Values estimated by a neural network for materials that may not exist (not calculations)

Crystal & Symmetry & System & Theory & Electron affinity χ [eV] \\
\hline
Ni$_2$OCl$_2$ (118) & #141 & from the bulk band edges & ML-HSE06 & 3.80 \\
K$_2$PtSe$_2$ (103) & #71 & from the bulk band edges & ML-r2SCAN+rVV10 & 2.64 \\
TlSb2S4F & C2/m & (131) surface, from the bulk band edges & ML-HSE06 & 4.02 \\
HgCdSe$_2$ (102) & #26 & from the bulk band edges & ML-HSE06 & 5.29 \\
SrV$_2$O$_5$ (021) & #59 & from the bulk band edges & ML-HSE06 & 3.18 \\
La2Cu2O5 & Pbam & (010) surface, from the bulk band edges & ML-r2SCAN & 3.44 \\
AuIn2GaO5 & P-3m1 & (01-12) surface, from the bulk band edges & ML-r2SCAN & 4.69 \\
Ca$_8$As$_2$S$_5$ (11$\bar{2}$) & #14 & from the bulk band edges & ML-HSE06 & 2.14 \\
La3CrUO6S3 & P63/m & (10-10) surface, from the bulk band edges & ML-r2SCAN & 3.98 \\
La$_2$Zn$_{24}$Te$_6$Se$_{21}$ (100) & #215 & from the bulk band edges & ML-HSE06 & 3.63 \\
Sr$_2$Zn$_4$Cd$_3$P$_6$O$_{24}$ (010) & #12 & from the bulk band edges & ML-r2SCAN & 3.46 \\
In$_2$S$_3$ (010) & #44 & from the bulk band edges & ML-r2SCAN & 5.00 \\